At the ML-DFT-r2SCAN level, PbZn on amorphous ZrO2 (remark: a learned potential made the glass) shows a unrelaxed work of separation of 0.39 J/m². At the ML-RPBE level, the (11-1) surface of RaMn2Rh2 (Cc) shows an adsorption energy of CH3 by RPBE of 0.61 eV. According to ML-r²SCAN with HSE06's shift, amorphous P oxynitride with 49% N (remark: a learned potential made the glass; this method failed a lab check) has a predicted Tauc gap of 5.47 eV. At the ML-r²SCAN+rVV10 with HSE06 band edges level, Ni(001) in contact with Na2O(110) shows an electron barrier of 0.70 eV.